Provenance: each value below was estimated by a machine-learned model emulating the named method, and none was calculated or measured. Some random noise has been added.

The ML-predicted DFT (r2SCAN) number for the interface segregation energy of an interstitial Ti atom where a-Hf0.7Al0.3O1.59N0.18 meets SiGe (001) (remark: an idealized interface; a learned potential made the glass) is -0.6 eV.
In this work, the binding energy (positive means attraction) for neutral pair from neutral constituents for a Ti substitutional next to the Mn interstitial in Ge at the ML-predicted hybrid DFT (HSE06) level is 2.8 eV.
Within ML-predicted hybrid DFT (HSE06), the association energy for neutral pair from neutral constituents (positive means attraction) for an Ag_Ge-Hf_i pair in zinc-blende Si0.5Ge0.5 (atomically ordered alloy) comes to about 2.13 eV.
Checked the ML-predicted r2SCAN+rVV10 interfacial work of separation for Al3Sc (111) in contact with TiSi2 (001) (C49 structure) across an interface containing S at a coverage of 0.90 ML (remark: this method has passed no lab check, and failed one on pairs that react) and got 1.73 J/m2.
For a system consisting of an oxygen-site vacancy adjacent to substitutional barium on the silicon site (V_{O}–Ba_{Si}) in hafnon (hafnium(IV) silicate), the ML-predicted hybrid DFT (HSE06) binding energy of the complex (isolated defects minus complex) for neutral pair from neutral constituents is 9.49 eV.
ML-predicted hybrid DFT (HSE06) puts the Eb for neutral defects (energy released on pairing) for the Mg_Ge–Se_Ge pair in zinc-blende Si0.5Ge0.5 (an ordered alloy) at about 1.8 eV.
For the impurity-modified work of separation for an interface holding 9.0 atoms of N per square nanometre between Pt (111) and ZrO2 (001) (tetragonal zirconia structure) (remark: this method failed a lab check: a work of adhesion's change between two substrates), the ML-predicted r2SCAN+rVV10 value is about 0.4 J/m2.
If ML-predicted hybrid DFT (HSE06) is used for P on the O site neighboring a Co interstitial (P_O–Co_i) in monoclinic ZrO2 (#14), the resulting complex binding energy (positive = bound) for neutral pair from neutral constituents is about 2.8 eV.
Modelling ZnO (11-20) (wurtzite type) covered first with Cl at a coverage of 0.92 ML and then with Pd (111) (remark: not checked against measurements) with ML-predicted DFT (r2SCAN), one finds that the work of separation after relaxation is 0.3 J/m2.
Within ML-predicted hybrid DFT (HSE06), the binding energy (positive if they attract) (between neutral defects) for substitutional O adjacent to substitutional Ba in Ge comes to about 3.05 eV.
Checked the ML-predicted DFT (r2SCAN) segregation energy per atom (most stable interface position minus a position inside the semiconductor) for Si occupying one Ge site at the plane of contact between ZrSi and Ge (110) (remark: an idealized interface) and got -0.14 eV.
ML-predicted hybrid DFT (HSE06) puts the binding energy (positive if they attract) (between neutral defects) for a defect pair of the Au interstitial and a substitutional Te impurity at the Sb site in zincblende gallium antimonide at 0.18 eV.
